Estimates, from a fitted model

# ML-estimated melting temperature [K]
P2F 514
ZnH2 417
In4PbTe3 801
Cl22Dy3K9SW 819
K0.2Rb2.8PrCl6 1009
LiFeF4 961
Cs3RhI6 767
Eu7B2 (Cmmm, no. 65) 993
InAg3S4 995
As2PF13 267
Ag3Cs2HfI9 803
Hg2Rh3Se2 1122
Sb3Ga5 609
KCaBr3 916
TlBr3 427
KBr0.39Cl0.61 977
Sn3Te2Cl2 740
ZrRh1.9Ir0.1 2002
AgSeCN 519
CeIn 1500
PbClBr 700
K2MgIr2F10 1014
ScV2 1597
Sn2N6 904